Output of a DFT surrogate.

formula	space group	system	theory	remark	result
cubic magnesium monosulfide (MgS)	Fm3̄m, no. 225	Sc substitutional on Mg	ML-DFT-HSE06	further charges may be stable	(+/0) level relative to the valence band maximum 3.2 eV
In₀.₆₈₇₅Al₀.₃₁₂₅As₀.₇₅P₀.₂₅/In₀.₀₆₂₅Al₀.₉₃₇₅As₀.₆₂₅P₀.₃₇₅ heterojunction (substrate: InAs(001))	-	-	ML-HSE06+SOC	this method failed a lab check	VBO (In₀.₆₈₇₅Al₀.₃₁₂₅As₀.₇₅P₀.₂₅ relative to In₀.₀₆₂₅Al₀.₉₃₇₅As₀.₆₂₅P₀.₃₇₅) 0.1 eV
NaSnS3	Pnma	-	ML-r2SCAN+rVV10	-	isotropic average of the lattice thermal conductivity tensor at room temperature without isotopic disorder (phonon Boltzmann equation, r2SCAN meta-GGA) 1.6 W/m·K
SrHg2O2Cl2	P21/c	interstitial H	ML-DFT-HSE06	further charges may be stable	(+/0) level relative to the valence band maximum 2.7 eV
triclinic Sn₄As₇WO₂₀	P1, no. 1	-	ML-DFT-r2SCAN	-	static dielectric constant κ 13
a-YZrBiOx (Y:Zr:Bi = 80:17:3)	-	-	ML-r2SCAN+rVV10	a learned potential made the glass	modulus of elasticity 116 GPa
monoclinic Sm₃Si₆N₁₁	P2/c, no. 13	temperature: 300	ML-DFT-r2SCAN	-	isotropic average of the lattice thermal conductivity tensor at room temperature without isotopic disorder (phonon Boltzmann equation, r2SCAN meta-GGA) 4 W/m·K
PdTe₂/ML PtTe₂ contact	-	-	ML-r2SCAN+rVV10	-	unrelaxed work of separation W_sep 0.4 J/m^2